Estimated by a model fitted to DFT

formula & symmetry & system & functional & result \\
\hline
monoclinic HfO2 & - & W substituting for Hf beside substitutional As on the O sublattice & ML-estimated HSE06 & binding energy (Fermi level at the host's own trapped hole's level) -3.11 eV \\
SiC & - & Ba_Si bound to a nearest-neighbour Si vacancy in charge state +2, 4H & ML-predicted HSE06 & migration barrier 5.46 eV \\
monoclinic ZrO2 & P21/c & S substituting for O with a vacant Zr site as its nearest neighbour & estimated HSE06 & binding energy (positive if they attract) (S_O(0) + v_Zr(-4) → S_O–v_Zr(-4)) 1.66 eV \\